Estimates, from a fitted model

# ML-estimated forbidden gap [electron volts]; ML-estimated formation energy [eV/atom]
AlAs<sub>0.7</sub>P<sub>0.3</sub>: 2.2 -0.67
Ca<sub>0.75</sub>Ba<sub>2.25</sub>SiO: 0.74 -1.5
Cs<sub>0.6</sub>Rb<sub>1.4</sub>TeBr<sub>4</sub>I<sub>2</sub>: 1.7 -1.0
HgCs<sub>2</sub>S<sub>2</sub>: 3.3 -1.0
Sr4Zn9S13: 3.4 -1.4
SnH<sub>5</sub>C<sub>2</sub>BrN<sub>6</sub>O: 3.5 -0.15
LaCeO2N (space group Imma): 2.3 -3.1
SbH<sub>3</sub>: 4.2 0.28
CaCuTeCl: 2.6 -1.4
SrB5.96Cu0.04: 1.3 -0.46
MgO0.96F0.04: 7.9 -3.2
Sb<sub>2</sub>S<sub>1.1</sub>Se<sub>1.9</sub>: 1.3 -0.27
CeN5Si2.99Zr0.01: 3.2 -1.5
STl<sub>0.9</sub>Cu<sub>0.1</sub>: 1.1 -0.29
HgY<sub>2</sub>S<sub>4</sub>: 2.0 -1.8
Co<sub>0.03</sub>Mn<sub>0.97</sub>Te: 1.7 -0.54
Cs<sub>2</sub>CCl<sub>4</sub>Br<sub>2</sub>: 4.2 -1.3
Sn<sub>0.8</sub>Ba<sub>0.2</sub>S: 1.6 -0.9
BaMnLaS<sub>6</sub>: 1.9 -1.6
Tb5Sb2S9Cl3: 2.0 -1.8
Ba<sub>3</sub>Se<sub>3</sub>ClO<sub>8</sub>: 4.5 -2.1
AgGa<sub>0.59</sub>In<sub>0.41</sub>Se<sub>2</sub>: 1.5 -0.49
LaBiSe1.6S0.4O: 0.57 -1.8
Y<sub>1.2</sub>La<sub>2.8</sub>GaSbS<sub>9</sub>: 2.1 -1.8
BaGa<sub>2</sub>Si<sub>0.2</sub>Ge<sub>0.8</sub>Se<sub>6</sub>: 2.5 -1.0
Tl<sub>0.43</sub>In<sub>0.8</sub>Sn<sub>0.57</sub>Se<sub>2</sub>: 1.2 -0.53
Cu<sub>3</sub>NbS<sub>3.45</sub>Se<sub>0.55</sub> (space group P-43m): 2.5 -0.70
MgSc<sub>1.6</sub>Bi<sub>0.4</sub>Se<sub>4</sub>: 1.5 -1.5
LaFe4S12: 0.66 -0.74
GaGd<sub>0.03</sub>Sb<sub>0.97</sub>: 0.65 -0.23
EuB<sub>2</sub>Se<sub>4</sub>: 2.2 -0.8
In<sub>0.97</sub>Cd<sub>0.03</sub>Sb<sub>0.99</sub>Te<sub>0.01</sub>: 0.31 -0.14